Within ML-r2SCAN+rVV10 with HSE06 band edges, fcc Al(100)/cubic C(111) (remark: this method failed a lab check) is found to have an electron barrier of 4.20 eV. Within ML-r2SCAN+rVV10, the (102) surface of Cd4OS3 (space group I-42m) is found to have an ionization potential of 6.26 eV. amorphous B54P35H11 at 2.984 g/cm³ was studied in ML-r2SCAN (remark: a learned potential made the glass), where its static dielectric constant equals 17.4. Within ML-r2SCAN, the (211) surface of In2RuO6 (space group I-42m) is found to have a surface energy of 0.66 J/m². Within ML-r2SCAN+rVV10, the (110) surface of RbCuPaS3 (space group Cmcm) is found to have an ionization potential of 2.79 eV. Within ML-r2SCAN, a neutral molybdenum-site vacancy (V_{Mo}) in CaAu10Mo2 (space group Fmmm) (Mo-rich) is found to have a formation energy of 0.66 eV. Within ML-r2SCAN+rVV10, amorphous 56.5HfO2·30.5SiO2·13Y2O3 (remark: a learned potential made the glass) is found to have a density of 6.62 g/cm³. Within ML-r2SCAN+rVV10, Ag2MnV3O8 (space group R3m) is found to have a formation energy of -2.03 eV per atom.